Rough figures, taken from calculations and perturbed at random

With approximate HSE06, we obtain for carbon at an oxygen site in monoclinic ZrO2 (remark: the host may rearrange around C_O(+4)) a thermodynamic +4/+3 level above the valence band of 2.43 eV.

With approximate HSE06, we obtain for the Y_La-Y_La pair in hexagonal La2O3 a binding energy at E_F = the host's own trapped hole's level of 0.33 eV.

With approximate HSE06, we obtain for P in place of one Si atom next to substitutional Sn on the Si sublattice in low quartz (SiO2) a ε(+1/0) measured down from the conduction band edge of 2.83 eV.

With approximate HSE06, we obtain for a Zr vacancy beside a vacant O site in HfZrO4 (space group Pc) (an ordered alloy) (remark: v_Zr can rearrange into a lower defect) a stabilization energy of the pair in v_O(+1) + v_Zr(-4) → v_O–v_Zr(-3) of 1.77 eV.

Calculations on Pd migration by the interstitial mechanism in MgO (space group Fm-3m) (rock-salt, charge 0) with approximate HSE06 yield a migration energy (in all three dimensions) of 0.24 eV.

Calculations on the C-on-Si substitution directly beside one O atom in place of a host C atom in zinc-blende SiC with approximate HSE06 yield a reaction energy gain for C_Si(0) + O_C(+1) → C_Si–O_C(+1) of 2.16 eV.

Calculations on interstitial W in the +4 charge state in InGaZnO4 (ordered crystalline) with approximate r2SCAN (remark: In r2SCAN a form with the displaced host atom further from the guest, or the host further rearranged, lies up to 0.8 eV below the lowest compact form) yield a migration barrier (along [0 1 0]) of 0.91 eV.

With approximate HSE06, we obtain for O on the N site next to an O interstitial in beta-Si3N4 (remark: the host may rearrange around O_N(-1); the host may rearrange around O_i(-2)) an association energy for O_N(-1) + O_i(-2) → O_N–O_i(-3) of 0.05 eV.

With approximate HSE06, we obtain for F on O's site next to Mg on Hf's site in monoclinic HfO2 (space group P21/c) a E_B (neutral) of 5.22 eV.

With approximate HSE06, we obtain for interstitial Mn diffusion in ZnO (space group P63mc) (wurtzite, charge +2, unpaired electrons: 5) a migration barrier (in all three dimensions) of 0.79 eV.

With approximate HSE06, we obtain for S on the O sublattice and In occupying one Ga site on neighbouring sites in monoclinic Ga2O3 a charge-conserving binding energy for In_Ga(0) + S_O(0) → In_Ga–S_O(0) of -0.23 eV.

With approximate HSE06, we obtain for the F_O-N_O complex in bixbyite In2O3 (space group Ia-3) a complex binding energy for total charge 0 of 0.13 eV.

Calculations on Li on Al's site next to Sc on Al's site in wurtzite AlN with approximate HSE06 yield a complex binding energy for total charge +1 of 0.47 eV.

With approximate r2SCAN, we obtain for C_int(-2) in LiTaO3 (space group R3c) (rhombohedral) (remark: The lowest form's or the saddle's largest moves, in the smaller cell and then in HSE06, add up to over 0.8 Å, so HSE06's value is less sure) a migration barrier (in all three dimensions) of 1.51 eV.

With approximate HSE06, we obtain for a vacancy left by a missing N atom next to In substituting for Ga in alpha-GaN a pair binding energy for a Fermi level at mid-gap of 0.75 eV.

Calculations on H at an interstitial site immediately neighbouring a single N interstitial in diamond cubic Si with approximate HSE06 yield a binding energy (positive if they attract) (H_i(+1) + N_i(-1) → H_i–N_i(0)) of 2.65 eV.

With approximate HSE06, we obtain for substitutional P on the Si site next to the Ti-on-Hf substitution in zircon-type HfSiO4 a transition level above valence band (0/-1) of 5.45 eV.

With approximate r2SCAN, we obtain for O migration by the vacancy mechanism in BN (space group P63/mmc) (hexagonal, on N's site, paired with a vacancy of N, charge +2) (remark: The guest and the vacancy have formal charges of one sign, so they may repel, and be kept together only by the definition; At the highest saddle the closed shell isn't the lowest electronic state) an energy barrier for diffusion (excluding formation) (within the (0 0 1) plane) of 6.05 eV.

With approximate HSE06, we obtain for the Cl_O substitutional defect and Mg at a site normally held by Al on neighbouring sites in alpha-Al2O3 (space group R-3c) a transition level above valence band (+2/0) of 0.12 eV.

With approximate r2SCAN, we obtain for Ru_Ni bound to a nearest-neighbour Ni vacancy in NiSi (space group Pnma) (orthorhombic) a migration barrier (along [1 0 0]) of 2.66 eV.

With approximate HSE06, we obtain for one Li atom in place of a host Zn atom as a nearest neighbour of the Li-on-Zn substitution in zinc-blende ZnSe a transition level above valence band (0/-2) of 1.55 eV.

Calculations on interstitial Li diffusion in GaAs (space group F-43m) (zinc-blende, charge +1) with approximate r2SCAN yield a migration barrier (in all three dimensions) of 0.86 eV.

With approximate HSE06, we obtain for N in place of one Ge atom next to the Ge vacancy in diamond-cubic Ge (space group Fd-3m) a transition level above valence band (0/-1) of 0.78 eV.

Calculations on Mg(i) with charge +2 in zinc-blende GaSb with approximate r2SCAN yield an energy barrier for diffusion (excluding formation) (in all three dimensions) of 1.11 eV.